Within ML-r2SCAN+rVV10, GaSiI (2L) (remark: this method failed a lab check) is found to have a work of separation of 0.24 J/m².
Within ML-r2SCAN+rVV10, NiTe (2L) (remark: this method failed a lab check) is found to have a work of separation of 0.61 J/m².
Within ML-r2SCAN+rVV10, bilayer Hf3Se2 (remark: this method failed a lab check) is found to have a work of separation of 0.50 J/m².
Within ML-r2SCAN+rVV10, LiGaAs2S6 (2L) (remark: this method failed a lab check) is found to have a work of separation of 0.25 J/m².
ZnP2O4 (2L) was studied in ML-r2SCAN+rVV10 (remark: this method failed a lab check), where its work of separation equals 0.32 J/m².
Within ML-r2SCAN+rVV10, Co(OH)2 (2L) (remark: this method failed a lab check) is found to have a work of separation of 0.62 J/m².
Ni5Ge2Te4 (2L) was studied in ML-r2SCAN+rVV10 (remark: this method failed a lab check), where its work of separation equals 0.43 J/m².
bilayer Td-VTe2 was studied in ML-r2SCAN+rVV10 (remark: this method failed a lab check), where its work of separation equals 0.36 J/m².